It is known that SrSi2O5 (space group C2/c, no. 15) has an ML-estimated melting point of 1623 K.
For HfCu2, the room-temperature ML-estimated fusion temperature is 1500 K.
Take the ML-estimated melting point of CuPb2 to be 682 kelvin.
The ML-estimated melting temperature T_m of C6Pd23 is 1379 kelvins.